# Neural-network predictions for possibly hypothetical materials (not simulated directly)

[ML-DFT-r2SCAN] MgGa4Se7 (space group Imm2), (121) surface, from the bulk band edges: valence band maximum below the vacuum level = 6.05 eV
[ML-r²SCAN+rVV10] Ba5Ca3Te8(01-12) surface (space group R-3m), from the bulk band edges: valence band maximum below the vacuum level = 4.48 eV
[ML-DFT-HSE06] AlInP2(100) surface (space group P-4m2), from the bulk band edges: valence band maximum below the vacuum level = 5.87 eV
[ML-DFT-HSE06] ClF2N3Sr6(10-10) surface (space group P-3m1), from the bulk band edges: valence band maximum below the vacuum level = 3.02 eV